However they are worded, all statements below give machine-learned estimates of the named method's results, not calculations or measurements. Some random noise has been added.

In ML-estimated r2SCAN, the segregation energy (negative when the best interface site is more stable than a site inside the semiconductor) associated with magnesium on a host lattice site in the interfacial region of Ti/Ge(110) (remark: an idealized interface) is -1.83 eV.
Method: ML-estimated HSE06; property: incremental binding energy (separate cluster and interstitial minus the combined complex, all neutral); structure: an extra aluminum atom between lattice sites held at a single Be2V defect in Si; value: 4.1 eV.
For the film-substrate work of separation (including relaxation, with the impurity remaining on the surface where it is more stable) for Sc(0001)/VB(111) with 1/3 ML of carbon between film and substrate (remark: this method has passed no lab check, and failed one on pairs that react), the ML-estimated r2SCAN+rVV10 value is 3.16 J/m².
The relaxed interfacial work of separation obtained with ML-estimated r2SCAN+rVV10 for a layer of Nb(110) on a substrate of SnO2(100) with boron impurities at 8.8e14 cm⁻² sandwiched between them (remark: this method failed a lab check: a work of adhesion's change between two substrates) is about 2.81 J/m².
The short answer is that the ML-estimated HSE06 binding energy for neutral defects (positive means attraction) for a vacancy of O next to Sc on N's site in Si2N2O (Cmc21) is about 2.8 eV.
Checked the ML-estimated r2SCAN relaxed adhesion energy (work per area to split the interface, minimized over which surface keeps the impurity) for the Au(001)/ScB2(10-11) junction incorporating oxygen at a coverage of 0.38 ML (remark: not checked against measurements) and got 1.1 J/m².
The short answer is that the ML-estimated r2SCAN segregation energy per atom (most stable interface position minus a position inside the semiconductor) for the Tl (hcp)/Si(001) heterointerface hosting the Ag_i defect (remark: an idealized interface) is about -2.1 eV.
This section concerns Fe(110) on BaO-ended BaSnO3(001) with zirconium at a coverage of 3/4 ML where the two meet (remark: this method failed a lab check: a work of adhesion's change between two substrates), whose relaxed film-substrate work of separation in ML-estimated r2SCAN+rVV10 is 1.6 J/m².
Q: What is the ML-estimated r2SCAN segregation energy for tin at a site normally held by Si at the SiGe(110) face beneath a layer of V3Ge (relaxed from COD 1538974) (remark: an idealized interface)? A: about 0.0 eV.
